Estimated by a model fitted to DFT

A Ge–Fe defect pair (Ge(Al)–Fe(Al)) in sapphire (aluminum(III) oxide) was studied in surrogate HSE06, where its complex binding energy (> 0 is attractive) for Fe(Al)^+ + Ge(Al)^+ -> (Fe(Al)–Ge(Al))^2+ equals -0.41 eV.